Q: What does ML-DFT-r2SCAN give for the (10-12) surface of Sc6Ta3B6S2Ga (space group P63/mmc)?
A: The work function is 3.45 eV.

Task: estimate the ML-r²SCAN with HSE06 band edges result for Au3In on GaSb(110) (remark: this method failed a lab check).
Answer: electron barrier 0.48 eV

Q: What does ML-DFT-r2SCAN give for Ru5Ge3P (space group P63/mcm)?
A: The plasma frequency is 3.05 eV.

Task: estimate the ML-r²SCAN+rVV10 with HSE06 band edges result for cubic TiCoSb (100) grown on hexagonal MoS2 (0001).
Answer: valence offset (film less substrate) 0.15 eV